Surrogate-model predictions

## W(100) [Im-3m] on top of cubic ErMg(110)
estimated r2SCAN+rVV10 results
work of separation: 3.74 J m-2

## tetragonal YPO4(100) on top of tetragonal MgF2(100)
estimated r2SCAN+rVV10 results
work of separation: 0.83 J m-2

## hexagonal PbI2(0001) [4H polytype] on top of hexagonal BaAl2O4(0001)
estimated r2SCAN+rVV10 results
work of separation: 0.27 J m-2

## orthorhombic perovskite-structured SrSnO3(001)/Ni(111) interface
estimated r2SCAN+rVV10 results
remark: this method failed a lab check: a work of adhesion's change between two substrates
work of separation: 1.95 J m-2